Output of a DFT surrogate for known or invented materials

According to ML-r2SCAN+rVV10, At2In (space group Pnna) has a formation energy of -0.40 eV/atom.
According to ML-r2SCAN meta-GGA, the (100) CuS3U surface (space group Pnma) (from the bulk band edges) has an ionization potential of 5.51 eV.
At the ML-r2SCAN meta-GGA level, AgZn2Zr2 (space group P4/mbm) shows a plasma frequency of 2.72 eV.
At the ML-r2SCAN and r2SCAN+rVV10 level, As4In2MgSi (space group I-42m) shows an electronic permittivity of 10.1.
According to ML-r2SCAN meta-GGA, F5Na2Pb (space group C2/c) has an electron effective mass of 2.41 m_e.
At the ML-HSE06 hybrid DFT level, Mn2O21Si6Sn7 (space group R-3) shows a predicted band gap of 3.49 eV.
According to ML-r2SCAN meta-GGA, Ba4Pd8Sb6Si2Ta5Zr (space group I-4) has a plasma frequency of 1.69 eV.
According to ML-r2SCAN meta-GGA, LaLi4N7Si6Sr3 (space group P-3) has a bulk modulus of 84 GPa.